# Output of a DFT surrogate for real and hypothetical materials

| formula | space group | theory | elastic modulus [GPa] |
|---|---|---|---|
| Ga$_{13}$Fe | C2/m, monoclinic | ML-r2SCAN | 65 |